{"formula": "C18H12F4", "sg": "P-1, no. 2", "xc": "ML-r²SCAN+U and HSE06", "low-frequency dielectric constant": 3.62}
{"formula": "NbScO4", "sg": "Cmmm, no. 65", "xc": "ML-DFT-r2SCAN", "low-frequency dielectric constant": 88}
{"formula": "Pb3Ti2O10", "sg": "Cccm, no. 66", "xc": "ML-DFT-r2SCAN", "low-frequency dielectric constant": 56.4}
{"formula": "CaTeF6", "sg": "R-3", "xc": "ML-r²SCAN and HSE06", "low-frequency dielectric constant": 8.1}
{"formula": "In2GeSe5", "sg": "Pc", "xc": "ML-r²SCAN+rVV10", "low-frequency dielectric constant": 10.6}
{"formula": "MnMgVS3", "sg": "R3m", "xc": "ML-HSEsol", "low-frequency dielectric constant": 13.4}
{"formula": "TaGa2O5", "sg": "Pca21, no. 29", "xc": "ML-r²SCAN+U", "low-frequency dielectric constant": 25.3}
{"formula": "Ca2As7I", "sg": "P213, no. 198", "xc": "ML-r²SCAN and r²SCAN+rVV10", "low-frequency dielectric constant": 15.7}
{"formula": "CrLi2NaO4", "sg": "I-42m, no. 121", "xc": "ML-DFT-r2SCAN", "low-frequency dielectric constant": 8.2}
{"formula": "Sc2Te2S", "sg": "Ibca, no. 73", "xc": "ML-r²SCAN and r²SCAN+rVV10", "low-frequency dielectric constant": 23.3}
{"formula": "C2H6NaO3PSe", "sg": "P21/c, no. 14", "xc": "ML-r²SCAN and r²SCAN+rVV10", "low-frequency dielectric constant": 4.21}
{"formula": "Ga4GeO8", "sg": "C2/m, no. 12", "xc": "ML-r²SCANh", "low-frequency dielectric constant": 9.9}
{"formula": "V2ZrO6", "sg": "Pbca, no. 61", "xc": "ML-r²SCAN+U and HSE06", "low-frequency dielectric constant": 35.5}
{"formula": "GeW2O8", "sg": "P-3m1", "xc": "ML-r²SCAN+rVV10", "low-frequency dielectric constant": 8.0}
{"formula": "Bi2Ca5O2", "sg": "P4/mmm, no. 123", "xc": "ML-DFT-r2SCAN", "low-frequency dielectric constant": 20.4}
{"formula": "W8Cu7PbO32", "sg": "P1, no. 1", "xc": "ML-r²SCAN+U and HSE06", "low-frequency dielectric constant": 19.9}
{"formula": "Re3MnICl12", "sg": "F-43m, no. 216", "xc": "ML-DFT-r2SCAN", "low-frequency dielectric constant": 5.75}
{"formula": "Na5GeAs3", "sg": "P21/c", "xc": "ML-DFT-r2SCAN", "low-frequency dielectric constant": 14.9}
{"formula": "TiCrLaZnO6", "sg": "Pc, no. 7", "xc": "ML-r²SCAN+U, with HSE06's ε∞", "low-frequency dielectric constant": 29.6}
{"formula": "TiScMnO5", "sg": "P21/c, no. 14", "xc": "ML-r²SCAN+U and HSE06", "low-frequency dielectric constant": 20.1}
{"formula": "TiAgNaO3", "sg": "C2/m, no. 12", "xc": "ML-DFT-HSE06", "low-frequency dielectric constant": 17.1}
{"formula": "C18H18SiSn", "sg": "P-1, no. 2", "xc": "ML-DFT-r2SCAN", "low-frequency dielectric constant": 3.85}
{"formula": "Ba3PbO5", "sg": "P4/ncc", "xc": "ML-DFT-r2SCAN", "low-frequency dielectric constant": 20.2}
{"formula": "Ga2CO", "sg": "C2/m", "xc": "ML-DFT-r2SCAN", "low-frequency dielectric constant": 13.6}